# Properties predicted by machine learning for known or invented materials (not calculations)

According to ML-DFT-r2SCAN, Sr7H12Br2 in P-6 has a max. thickness-shear k² of 0.7 %.